Surrogate-model predictions for possibly hypothetical materials (not first-principles results)

At the ML-r²SCAN level, Ta2Be2NbSiRh12 (No. 164) shows a predicted band gap of 0.00 eV.